At the ML-r²SCAN level, the VCoSi/GaN(0001) interface shows an interface energy of 2.45 J/m².